Output of a DFT surrogate for known or invented materials (not first-principles results):

Compound & Symmetry & Case & Method & Remark & Result \\
\hline
Li2CdSiTe4 & I-42m & (100) surface & ML-r²SCAN+rVV10 & - & ionisation energy 5.57 eV \\
RbTaOCl4 & C2 & - & ML-r²SCAN+rVV10 & - & electron effective mass m* 2.11 m_0 \\
MgNiO2 & Imma & - & ML-r²SCAN+U & - & predicted bandgap 3.67 eV \\
LuCr4Mg & F-43m & - & ML-DFT-r2SCAN & - & predicted bandgap 0.00 eV \\
Mg3Nb2O8 & C2/m & - & ML-r²SCAN+rVV10 & - & effective mass of holes 3.4 m_0 \\
PbAu2GeS4 & C222_1 & V_Au center & ML-r²SCAN+rVV10 with HSE06 band edges & further charges may be stable & (0/−) acceptor level above the valence band 0.05 eV \\
SrNb5O13 & Pbcm & interchange of one O atom and one Sr atom, charge: 0 & ML-DFT-r2SCAN & - & antisite pair formation energy (nearby sites) 5.83 eV \\
Rb2PaF6 & P4_2/mnm & - & ML-DFT-HSE06 & - & predicted bandgap 2.89 eV \\
Sc3Sr/a-SiO2 stack & - & - & ML-DFT-r2SCAN & a learned potential made the glass; this method failed a lab check & effective work function 2.89 eV \\
PdMoO4 & C2/m & (010) surface, from the bulk band edges & ML-DFT-HSE06 & - & ionisation energy 7.12 eV \\
Na2Ac2TeSeO2 & P6_3/mmc & - & ML-DFT-r2SCAN & - & electron effective mass m* 0.39 m_0 \\
Cs3NiH5 & Cmcm & - & ML-DFT-HSE06 & - & high-frequency dielectric constant 3.34 \\
La3Sc8Ru3Au3 & P6/mmm & - & ML-DFT-r2SCAN & - & free-carrier plasma frequency 2.23 eV \\
zinc oxide (000-1) covered by calcium disilicide & - & - & ML-DFT-r2SCAN & - & interfacial energy γ -4.13 J m⁻² \\
GaAlO3 & C2/m & Mg_i center & ML-r²SCAN with HSE06 band edges & further charges may be stable & (+/0) donor level above the valence band 4.66 eV \\
kesterite Cu2BeSnSe4 & - & V_Be center & ML-r²SCAN with HSE06 band edges & further charges may be stable & (0/−) acceptor level above the valence band 0.11 eV \\